Estimated by a model fitted to DFT

According to ML-estimated r²SCAN+rVV10, hexagonal TaS$_2$(0001)/rhombohedral RbLaO$_2$(0001) (remark: this method failed a lab check: work of separation) has a work of separation of 0.53 J/m². At the ML-estimated r²SCAN+rVV10 level, cubic TiW(110) [bcc (110)]/hexagonal ZrNi$_3$(0001) shows a work of separation of 4.56 J/m². According to ML-estimated r²SCAN+rVV10, hexagonal ZrNi$_3$(10-10)/hexagonal Dy(0001) has a work of separation of 3.7 J/m². At the ML-estimated r²SCAN+rVV10 level, F-43m ScAuSn(110) on Pm-3m Ca3PN(110) shows a work of separation of 1.61 J/m². At the ML-estimated r²SCAN+rVV10 level, Cmcm VB(010) on P63/mmc ZrNi3(10-10) shows a work of separation of 5.13 J/m². At the ML-estimated r²SCAN+rVV10 level, Pt3Sn(111) on WO3(−101) (monoclinic tungsten trioxide structure) (remark: this method failed a lab check: a work of adhesion's change between two substrates) shows a work of separation of 0.63 J/m². According to ML-estimated r²SCAN+rVV10, Pm-3m NbO(100) on P63/mmc Tc(10-11) has a work of separation of 4.81 J/m². At the ML-estimated r²SCAN+rVV10 level, fcc Cu(110)/orthorhombic InS(100) (remark: this method failed a lab check: work of separation) shows a work of separation of 1.41 J/m². At the ML-estimated r²SCAN+rVV10 level, P-43m Cu3VSe4(100) on Fm-3m AgBr(100) shows a work of separation of 0.79 J/m². According to ML-estimated r²SCAN+rVV10, Mo(110) on B-ended MgB2(10−14) (aluminium diboride structure) (remark: this method has passed no lab check, and failed one on pairs that react) has a work of separation of 3.44 J/m². At the ML-estimated r²SCAN+rVV10 level, Pm-3m TmTl(100) on I4/mmm Ba2SnO4(001) (remark: this method failed a lab check: work of separation) shows a work of separation of 1.46 J/m². According to ML-estimated r²SCAN+rVV10, cubic RuAl(100)/cubic BeS(100) (remark: this method failed a lab check: work of separation) has a work of separation of 2.66 J/m².